Properties predicted by machine learning

Formula  Symmetry  Case  Theory  Remark  Result
interface of In0.6875Al0.125Ga0.1875P with In0.25Al0.75As0.375P0.625 on GaAs(110)  -  -  ML-HSE06+SOC  this method failed a lab check  electron barrier from the first layer into the second 0.0 eV
Na4Y6Mg3Ni2S16  Fd-3m  (311) surface, from the bulk band edges  ML-r2SCAN+rVV10  -  ionization potential 5.2 eV
Ta6Fe3Pd15Ru2 intermetallic  R32  (10-14) face  ML-r²SCAN  -  work function 4.4 eV
AsOClF2  Pnma  (101) face  ML-r2SCAN+rVV10  -  ionization potential 8.9 eV
Li3Co8O16  Pm  -  ML-r2SCAN+U  -  predicted band gap 0.9 eV
amorphous SiO2/HfO2 with an oxide layer of 50% Ta and 50% V  -  -  ML-r²SCAN  a learned potential made the glass; this method failed a lab check; the HfO2 is largely crystalline  threshold shift -0.29 V
amorphous Ge17Sb4Te72Se7  -  -  ML-r2SCAN+D3  a learned potential made the glass  predicted gap without tail states 1.0 eV
HgGeTeO6  C2  -  ML-r2SCAN+U  -  hole mass 2.1 m_e
I4/mmm SrGa4(112) on Fd-3m TiW(100) [bcc (100)]  -  -  ML-r2SCAN+rVV10  this method failed a lab check  work of separation 2.9 J/m²
titanium manganese vanadium oxide TiMn10V4O22  P4/nbm  -  ML-r2SCAN+U, with HSE06's ε∞  -  static dielectric constant 19
TiGeTe4 in bilayer form  -  -  ML-r2SCAN+rVV10  this method failed a lab check  work of separation 0.35 J/m²
Sc2Cr3O12 (scandium(III) chromate)  Pbcn  scandium–chromium anti-site defect pair, charge: 0  ML-r²SCAN  -  energy to exchange two nearby atoms 4.3 eV
Zr(0001)/PbSe(110) junction, lattice match 3  -  -  ML-r2SCAN+rVV10  this method failed a lab check  work of separation 2.4 J/m²
Ba3Ir/a-ZrO2  -  -  ML-r²SCAN  a learned potential made the glass; this method failed a lab check  effective work function 3.5 eV
ZnS (zinc monosulfide)  P63mc  nitrogen substituting for sulfur (N_S)  ML-HSE  further charges may be stable  transition level above valence band (+1/0) 0.2 eV
Be3PTeN3  Cmc21  -  ML-r2SCAN+rVV10  -  bulk modulus 164 GPa
ordered Sn0.5Si0.5Cl3  C2/c  T/K = 300  ML-r²SCAN  -  isotopically pure lattice thermal conductivity 0.4 W/(m K)
PtNi  R-3m  -  ML-r²SCAN  -  resistivity at 300 K 4.4 μΩ cm
Sr4Ru2O9  P321  -  ML-r2SCAN and HSE06  -  electronic permittivity 4.2
YAlSiO5  Pc  -  ML-r²SCAN  -  mean electron effective mass 0.6 electron masses
ScCu5In7 intermetallic  P31m  -  ML-r²SCAN  -  plasma frequency 4.4 eV
FeSI  Pca21  -  ML-HSE06+D3  -  formation energy -0.4 eV per atom
Y8NbMg2  C2/m  -  ML-r²SCAN  -  plasma frequency 1.6 eV
a-Ni0.62W0.13B0.25  -  -  ML-r²SCAN  a learned potential made the glass  formation energy -0.1 eV/atom